According to ML-r2SCAN meta-GGA, a neutral S vacancy in Pr4Y11S22 (C2/m) (S-rich) has a ΔE$_{f}$ of 4.08 eV.
According to ML-r2SCAN meta-GGA, AuNi$_{5}$Se$_{8}$ (gold nickel selenide) (F$\bar{4}$3m) has a shear modulus of 26.0 GPa.
At the ML-r2SCAN+rVV10 level, CsInUTe$_{3}$ (cesium indium uranium telluride) (P2$_{1}$/m) shows a B$_{0}$ of 20.6 GPa.
At the ML-r2SCAN meta-GGA level, a (111)-oriented surface of SrPt$_{2}$B$_{2}$ (strontium platinum boride) (Fddd) shows a work function φ of 2.82 eV.